Machine-learned estimates follow: all values approximate what the named method would give, and none is a calculation or measurement. Some random noise has been added.

Next is Nb at an interstitial site at an interface site in the Ni2B/Si(111) stack (remark: an idealized interface), where ML-r2SCAN meta-GGA puts the solute segregation energy (energy with the dopant at its preferred interface site less that with it in the semiconductor) at -1.9 eV.
Modelling TaN(110) (rock salt structure) coated with Co(0001), with 1.1e15 atoms/cm² of O at the boundary (remark: this method has passed no lab check, and failed one on pairs that react) with ML-r²SCAN+rVV10, one finds that the relaxed work of separation (cost per unit area of detaching the film, with the impurity on the more favourable face) is 1.1 J m-2.
The predicted work of separation after relaxation for the In(101)/N-terminated Ta2N(-12-11) (ε-Fe2N type) boundary decorated with 8.8 B atoms per square nanometre (remark: not checked against measurements), using ML-r2SCAN meta-GGA, is 1.2 J m-2.
Q: What is the ML-HSE06 hybrid DFT neutral-interstitial binding energy for a vacancy whose nearest neighbours include one S in diamond-cubic Ge (Fd-3m) with interstitial N attached? A: about 3.25 eV.
Going by ML-HSE06 hybrid DFT, the binding energy of the complex (positive means attraction) for neutral defects for an O-on-Ge substitution neighboring Sc in an interstitial position in zinc-blende Si0.5Ge0.5 (ordered alloy phase) should be 2.4 eV.
Density functional theory with ML-HSE06 hybrid DFT puts the binding energy (positive if they attract) (between neutral defects) for a C–B defect pair (C$_{\mathrm{P}}$–B$_{\mathrm{i}}$) in zinc-blende gallium phosphide at 3.6 eV.
The binding energy (positive if they attract) (between neutral defects) obtained with ML-HSE06 hybrid DFT for S on O's site next to interstitial Ta in rutile SnO2 (P42/mnm) is about 0.15 eV.
Modelling a layer of Cr(110) on a substrate of Ta-terminated TaN(0001) (tungsten carbide structure) with 1.0e15 Si atoms per square centimetre sandwiched between them (remark: not checked against measurements) with ML-r2SCAN meta-GGA, one finds that the impurity-modified work of separation is 3.9 J m-2.
Q: What is the ML-HSE06 hybrid DFT binding energy (positive if they attract) (between neutral defects) for sodium in an interstitial position adjacent to vanadium at the germanium position in zinc-blende GeSi (an ordered alloy)? A: 0.9 eV.
ML-HSE06 hybrid DFT puts the binding energy (positive if they attract) (between neutral defects) for the complex formed by the S interstitial and the vanadium interstitial in zinc-blende GeSi (long-range-ordered alloy) at 1.25 eV.
For a dopant-vacancy complex of composition SV in diamond-cubic germanium after capturing one Co atom in an interstitial position, the ML-HSE06 hybrid DFT trapping energy (energy released when the neutral cluster binds one more neutral interstitial) is 3.4 eV.
When one Mn atom in place of a host W atom with an added W atom on top of the layer as its nearest neighbour in single-layer WSe2 is treated with ML-HSE06 hybrid DFT, the neutral-state binding energy is 2.49 eV.
For the Rh(111)-on-SiO2(111) (α-cristobalite structure) interface carrying O at a dose of 5.7e14 cm^-2 (remark: not checked against measurements), the work of separation (relaxed, with the impurity staying on whichever surface gives the lower energy) at the ML-r2SCAN meta-GGA level of theory is 0.4 J m-2.
We report the ML-HSE06 hybrid DFT cluster binding energy (isolated neutral vacancy and dopants minus the neutral cluster) for the vacancy-centred ZnB2V cluster in silicon-I as about 3.03 eV.
For the palladium-scandium pair (PdSi–ScGe) in zinc blende SiGe (#216, alloy in an ordered configuration), the binding energy (positive if they attract) (between neutral defects) expected from ML-HSE06 hybrid DFT is 2.0 eV.
